formula, method, remark, formation energy [eV/atom]
amorphous Ti40Si30Al18Y12 oxide, ML-r2SCAN, a learned potential made the glass, -3.10
amorphous Si60Al33Ti7 oxynitride with 10% N, ML-r2SCAN, a learned potential made the glass, -2.76
Si0.71La0.29O1.304N0.368 glass, ML-r2SCAN, a learned potential made the glass, -2.71
Si0.63La0.2Al0.17O1.146N0.446 glass, ML-r2SCAN, a learned potential made the glass, -2.55
Si0.87Mg0.08Y0.05O1.007N0.592 glass, ML-r2SCAN, a learned potential made the glass, -2.17
amorphous La41Mg30Al29 oxynitride with 20% N, ML-r2SCAN, a learned potential made the glass, -2.74
Si0.82Al0.18O1.163N0.498 glass, ML-r2SCAN, a learned potential made the glass, -2.29
Si0.61Ta0.39O1.651N0.362 glass, ML-r2SCAN, a learned potential made the glass, -2.51